{"formula": "lead(111)–yttrium oxide (110) interface", "xc": "ML-r²SCAN+rVV10", "remark": "this method failed a lab check", "work of separation W_sep [J/m^2]": 0.67}
{"formula": "La(111) on RuO2(100) (rutile structure)", "xc": "ML-r²SCAN+rVV10", "remark": "this method failed a lab check", "work of separation W_sep [J/m^2]": 5.04}
{"formula": "palladium(001)–Ti-terminated titanium aluminum carbide 312 (0001) interface", "xc": "ML-r²SCAN+rVV10", "remark": "this method failed a lab check", "work of separation W_sep [J/m^2]": 5.76}
{"formula": "CuZn(110)–rutile-structured germanium dioxide (110) interface", "xc": "ML-r²SCAN+rVV10", "remark": "this method failed a lab check", "work of separation W_sep [J/m^2]": 1.20}
{"formula": "titanium aluminide (101)–TaN-terminated ditantalum nitride (112̄1) interface", "xc": "ML-r²SCAN+rVV10", "remark": "this method failed a lab check", "work of separation W_sep [J/m^2]": 3.77}
{"formula": "calcium(001)–N-terminated ditantalum nitride (1̄21̄1) interface", "xc": "ML-r²SCAN+rVV10", "remark": "this method failed a lab check", "work of separation W_sep [J/m^2]": 1.94}
{"formula": "Pb(111) on KBr(110) (rock salt structure)", "xc": "ML-r²SCAN+rVV10", "remark": "this method failed a lab check", "work of separation W_sep [J/m^2]": 0.26}
{"formula": "calcium(111)–Ti-terminated Ti₂SC(0001) interface", "xc": "ML-r²SCAN+rVV10", "remark": "this method failed a lab check", "work of separation W_sep [J/m^2]": 2.22}